ML-r2SCAN meta-GGA gives La$_2$Y$_3$Mn$_3$In$_3$Co$_3$Si$_8$ (space group P4/nmm, #129) an estimated band gap E$_g$ of 0.0 eV.
ML-r2SCAN meta-GGA predicts that NbV2C (space group P4/nmm) has an estimated band gap E$_g$ of 0.0 eV.